Estimated by a model fitted to DFT

rhombohedral Ni3S2(10-11) covered by hexagonal YCu5(10-10); estimated r²SCAN+rVV10; work of separation: 2.41 J/m²